Calculated results with some random noise added

We ran approximate HSE06 on H at an interstitial site as a nearest neighbour of a vacant Ge site in rutile GeO2 (remark: v_Ge–H_i can rearrange into a lower defect; v_Ge(-4) may not be converged; v_Ge can rearrange into a lower defect) and found that its Fermi-level-dependent binding energy at the conduction band's bottom is 3.09 eV.
We ran approximate HSE06 on Si on the C sublattice and the V_C defect side by side in cubic diamond (C) and found that its defect-pair binding energy for Si_C(0) + v_C(-1) → Si_C–v_C(-1) is 5.68 eV.
We ran approximate HSE06 on the Zr_Hf substitutional defect immediately neighbouring In at a site normally held by Hf in monoclinic HfO2 (remark: the host may rearrange around In_Hf(+1)) and found that its equilibrium binding energy at the host's own trapped hole's level is -0.14 eV.
When fluorine on the oxygen site next to phosphorus at a silicon site in HfSiO4 (I41/amd) is calculated with approximate HSE06 (remark: the host may rearrange around F_O(-1)), the binding energy of the pair in charge state 0 is 1.96 eV.
When In substituting for Ga adjacent to the Zn-on-Ga substitution in β-Ga2O3 is calculated with approximate HSE06, the binding energy (positive if they attract) (In_Ga(0) + Zn_Ga(-1) → In_Ga–Zn_Ga(-1)) is 0.1 eV.
We ran approximate HSE06 on a complex of Mn in place of one Ga atom and an extra, interstitial F atom in hexagonal GaN (remark: Mn_Ga–F_i can rearrange into a lower defect; F_i can rearrange into a lower defect) and found that its pair binding energy (Mn_Ga(-1) + F_i(-1) → Mn_Ga–F_i(-2)) is -0.45 eV.
We ran approximate HSE06 on substitutional magnesium on the zirconium sublattice beside a hafnium atom occupying a zirconium site in m-ZrO2 and found that its energy gain upon Hf_Zr(0) + Mg_Zr(0) → Hf_Zr–Mg_Zr(0) is 0.1 eV.
We ran approximate HSE06 on the Mg_B-Mg_B pair in c-BN and found that its binding energy (positive if they attract) (between neutral defects) is 0.11 eV.
When the Ge_Al substitutional defect directly beside the Ge-on-Al substitution in wurtzite AlN is calculated with approximate HSE06, the binding energy (positive if they attract) (Fermi level at mid-gap) is -0.8 eV.
When the first-neighbour pair formed by the V_Si defect and substitutional In on the Si site in Si-I is calculated with approximate HSE06, the binding energy (positive if they attract) (In_Si(-1) + v_Si(0) → In_Si–v_Si(-1)) is 1.64 eV.
When a single O vacancy next to the H interstitial in bixbyite In2O3 is calculated with approximate HSE06 (remark: the atom fills the vacancy), the binding energy of the +1 complex is 0.63 eV.
When interstitial Li beside a vacancy on the Si site in α-quartz SiO2 is calculated with approximate HSE06 (remark: the host may rearrange around v_Si–Li_i(0)), the binding energy with pair and constituents neutral is 5.26 eV.
We ran approximate HSE06 on the V_Si defect with Ge substituting for Si as its nearest neighbour in beta-Si3N4 (P63/m) (remark: Ge_Si–v_Si can rearrange into a lower defect; v_Si can rearrange into a lower defect) and found that its binding energy (positive if they attract) (Ge_Si(0) + v_Si(0) → Ge_Si–v_Si(0)) is -0.08 eV.
We ran approximate HSE06 on the first-neighbour pair formed by an empty Al lattice site and an extra H atom between lattice sites in α-Al2O3 (R-3c) (remark: the host may rearrange around v_Al–H_i(-4); v_Al–H_i(-4) may not be converged; v_Al can rearrange into a lower defect) and found that its binding energy (positive if they attract) (v_Al(-3) + H_i(-1) → v_Al–H_i(-4)) is -0.81 eV.
When a nearest-neighbor pair of Y in place of one La atom and Hf in place of one La atom in hexagonal La2O3 (P-3m1) is calculated with approximate HSE06, the complex binding energy, Hf_La(-1) + Y_La(0) → Hf_La–Y_La(-1) is 0.01 eV.
When the Al-on-Zn substitution as a nearest neighbour of a single O vacancy in InGaZnO4 (P2/m) (an ordered alloy) is calculated with approximate HSE06, the binding energy of the pair in charge state +1 is -0.4 eV.
We ran approximate HSE06 on the In-on-Ge substitution immediately neighbouring In occupying one Ge site in diamond-cubic Ge and found that its binding energy (positive if they attract) (between neutral defects) is -0.59 eV.
We ran approximate HSE06 on a single O atom replacing C immediately neighbouring Ti occupying one Si site in 4H-SiC and found that its binding energy with pair and constituents neutral is 1.71 eV.
We ran approximate HSE06 on an Al_Zr substitution paired with Y at a Hf site in HfZrO4 (Pc) (an ordered alloy) and found that its binding energy (positive if they attract) (Fermi level at mid-gap) is 0.18 eV.
When copper replacing a zinc atom next to substitutional indium on the zinc sublattice in wurtzite ZnO is calculated with approximate HSE06, the charge-neutral pair binding energy is 0.64 eV.
We ran approximate HSE06 on a nearest-neighbor pair of a H interstitial and B at a Mg site in rock-salt MgO and found that its binding energy (positive if they attract) (B_Mg(+1) + H_i(-1) → B_Mg–H_i(0)) is 3.91 eV.
We ran approximate HSE06 on the Cu_Ga-Sn_Ga pair in zinc-blende GaAs and found that its binding energy (positive if they attract) (Fermi level at the valence band's top) is 0.37 eV.
We ran approximate HSE06 on one In atom in place of a host Sn atom as a nearest neighbour of substitutional In on the Sn site in rutile SnO2 and found that its stabilization energy of the pair in In_Sn(-1) + In_Sn(-1) → In_Sn–In_Sn(-2) is -0.15 eV.
We ran approximate HSE06 on the V_Ga-H_i pair in cubic GaSb and found that its stabilization energy of the pair in v_Ga(-2) + H_i(+1) → v_Ga–H_i(-1) is 1.25 eV.